Calculated results with some random noise added

Compound, Symmetry, Case, Functional, Remark, Result
ZnTe, -, "Au_int in the +1 charge state, zinc-blende", approximate r2SCAN, "The lowest form's or the saddle's largest moves, in the smaller cell and then in HSE06, add up to over 0.8 Å, so HSE06's value is less sure", migration enthalpy (in all three dimensions) 0.18 eV
GaP, F-43m, "migration of interstitial Al, zinc-blende, charge +3", approximate HSE06, -, hopping barrier for long-range diffusion (in all three dimensions) 1.1 eV
AlAs, -, "+1 state of Ti atom at an interstitial site, zinc-blende, unpaired electrons: 3", approximate r2SCAN, -, diffusion barrier (in all three dimensions) 1.71 eV
rutile GeO2, -, interstitial Si atom in the +4 charge state, approximate r2SCAN, -, migration barrier (along [0 0 1]) 0.45 eV
θ-Al2O3, -, "interstitially diffusing Ta, q = +5", approximate r2SCAN, "r2SCAN's barrier changed by +0.77 eV from the smaller supercell to the larger, so it may not be converged in the cell's size; In r2SCAN a form with the displaced host atom further from the guest, or the host further rearranged, lies up to 0.3 eV below the lowest compact form; The r2SCAN search in 240 sites also met a path whose top is at only about 2.1 eV", rate-limiting migration barrier (along [0 1 0]) 2.61 eV
La2O3, P-3m1, "Ni_i in charge state +2, hexagonal, unpaired electrons: 2", approximate HSE06, "The lowest form's or the saddle's largest moves, in the smaller cell and then in HSE06, add up to over 0.8 Å, so HSE06's value is less sure", diffusion barrier (within the (0 0 1) plane) 0.76 eV
zinc-blende GaSb, -, -2 state of substitutional Zr on the Ga sublattice diffusing with a Ga vacancy, approximate r2SCAN, -, activation energy for migration (at least along [1 2 -1]) 1.87 eV
BN, -, "Cu interstitial with charge 0, hexagonal, unpaired electrons: 1", approximate HSE06, -, activation energy for migration (within the (0 0 1) plane) 0 eV
rock-salt ZrN, -, vacancy-mediated vanadium diffusion on the Zr sublattice, approximate r²SCAN, "The lowest form has the vacancy as far from the guest as the definition allows, so they may repel, and be kept together only by the definition", Em (3D) 3.78 eV